Estimates for ideal, clean interfaces

According to ML-estimated r2SCAN+rVV10, ZrAl3(001) with a ZrIr3(100) overlayer has a work of separation of 7.1 J/m2.

According to ML-estimated r2SCAN+rVV10, Si2CN4(100) with a Pb(100) overlayer (remark: this method failed a lab check: work of separation) has a work of separation of 0.6 J/m2.